# ML estimates for known or invented materials (not calculations)

CsAcTa<sub>2</sub>O<sub>7</sub>(211) (P4/mmm) | ML-r2SCAN | ionization energy: 5.72 eV
amorphous As51Al40Ta9 oxide | ML-HSE06 (remark: a learned potential made the glass) | estimated band gap (tail states included): 4.80 eV
film of crystalline Mo<sub>3</sub>ScN<sub>4</sub> on alumina, with 4.5 O/nm² at the interface | ML-r2SCAN (remark: a learned potential made the glass; this method failed a lab check) | eWF: 5.38 eV
RbZnBi (P6<sub>3</sub>/mmc) | ML-r²SCAN+rVV10 | shear elastic modulus: 17.4 GPa
SmZnPO (P4/nmm), for T = 300 K | ML-r2SCAN | lattice contribution to thermal conductivity in the isotopically pure limit: 8.6 W/(m·K)
Y<sub>2</sub>ZnSe (Cmcm) | ML-PBEsol | shear elastic modulus: 39.5 GPa
orthorhombic lanthanum borate(121) | ML-r2SCAN | adsorption energy E<sub>ads</sub> of O at the r2SCAN level: 2.40 eV
glassy HfO<sub>2</sub>–Sc<sub>2</sub>O<sub>3</sub> (81 mol% HfO<sub>2</sub>, 19 mol% Sc<sub>2</sub>O<sub>3</sub>) | ML-r²SCAN with HSE06's shift (remark: a learned potential made the glass; this method failed a lab check) | estimated Tauc gap: 5.45 eV